Surrogate-model predictions

ML-predicted r2SCAN+rVV10 predicts that the Co₂FeAl(100) (Fm3̄m)/Mo₂B(211) (I4/mcm) interface has a work of separation of 4.5 J/m².
ML-predicted r2SCAN+rVV10 predicts that I41md TaAs(101) on P63/mmc Lu(0001) has a work of separation of 3.7 J/m².
ML-predicted r2SCAN+rVV10 gives the MoTe₂(001) (P2₁/m)/Ba₄Ta₂O₉(0001) (P6₃/m) interface (remark: this method failed a lab check: work of separation) a work of separation of 0.4 J/m².
ML-predicted r2SCAN+rVV10 predicts that the Ga₂O₃(100) (β-gallia structure)/CuPd(110) interface (remark: this method failed a lab check: a work of adhesion's change between two substrates) has a work of separation of 1 J/m².
ML-predicted r2SCAN+rVV10 predicts that the PtSi(101) (Pnma)/ScTe(101̄0) (P6₃/mmc) interface has a work of separation of 1.3 J/m².
ML-predicted r2SCAN+rVV10 predicts that the Cr₃Si(110) (Pm3̄n)/Ga₄GeO₈(001) (C2/m) interface (remark: this method failed a lab check: work of separation) has a work of separation of 3.3 J/m².
ML-predicted r2SCAN+rVV10 gives the Ga₄GeO₈(001) (C2/m)/InP(110) (F4̄3m) interface a work of separation of 0.7 J/m².
ML-predicted r2SCAN+rVV10 gives the Y₂Si₂O₇(110) (C2/m)/NdAlO₃(101̄4) (R3̄c) interface a work of separation of 1.9 J/m².
ML-predicted r2SCAN+rVV10 predicts that the Ti(0001) (P6₃/mmc)/LaGa₂(0001) (P6/mmm) interface has a work of separation of 3.5 J/m².
ML-predicted r2SCAN+rVV10 gives the TiRu(100) (Pm3̄m)/Sc₂Se₃(001) (Fddd) interface (remark: this method failed a lab check: work of separation) a work of separation of 1.8 J/m².
ML-predicted r2SCAN+rVV10 predicts that Pmmn Cu3Sn(100) on Fm-3m PbTe(111) (remark: this method failed a lab check: work of separation) has a work of separation of 0.6 J/m².
ML-predicted r2SCAN+rVV10 gives the BaCu₄S₃(010) (Cmcm)/LiBr(100) (Fm3̄m) interface a work of separation of 0.4 J/m².
ML-predicted r2SCAN+rVV10 gives the Gd₂BiO₂(101) (I4/mmm)/MgAl₂C₂(0001) (P3̄m1) interface (remark: this method failed a lab check: work of separation) a work of separation of 1 J/m².
ML-predicted r2SCAN+rVV10 gives the YSi(010) (Cmcm)/Mg₂Si(111) (Fm3̄m) interface (remark: this method failed a lab check: work of separation) a work of separation of 1.5 J/m².
ML-predicted r2SCAN+rVV10 gives the BaTiO₃(100) (Amm2)/AuBr(001) (P4₂/ncm) interface a work of separation of 0.5 J/m².
ML-predicted r2SCAN+rVV10 predicts that R-3m PdCoO2(01-12) on P31c Ge3N4(10-10) (remark: this method failed a lab check: work of separation) has a work of separation of 1.4 J/m².
ML-predicted r2SCAN+rVV10 predicts that the Y₂BiO₂(001) (I4/mmm)/Os(0001) (P6₃/mmc) interface has a work of separation of 3.4 J/m².
ML-predicted r2SCAN+rVV10 gives P63/mmc Cd(10-10) on I-42d MgGeAs2(100) (remark: this method failed a lab check: work of separation) a work of separation of 1 J/m².
ML-predicted r2SCAN+rVV10 gives the Pd(110) (Fm3̄m)/HgCdTe₂(112) (P4̄m2) [zincblende (110)] interface (remark: this method failed a lab check: work of separation) a work of separation of 2.3 J/m².
ML-predicted r2SCAN+rVV10 predicts that the YGa₂(101̄1) (P6/mmm)/Ti₂GaN(0001) (P6₃/mmc) interface has a work of separation of 3.3 J/m².
ML-predicted r2SCAN+rVV10 predicts that the CoPt(001) (P4/mmm)/BaSnO₃(100) (Pm3̄m) interface (remark: this method failed a lab check: work of separation) has a work of separation of 2.1 J/m².
ML-predicted r2SCAN+rVV10 gives the Co₂MnSi(111) (Fm3̄m)/ZrNi₃(0001) (P6₃/mmc) interface a work of separation of 3.9 J/m².
ML-predicted r2SCAN+rVV10 gives the GaAs(111)A (F4̄3m)/CaMg₂Bi₂(0001) (P3̄m1) interface a work of separation of 1 J/m².
ML-predicted r2SCAN+rVV10 predicts that Pmmm KAuO2(010) on P3121 BaZnO2(01-12) has a work of separation of 0.4 J/m².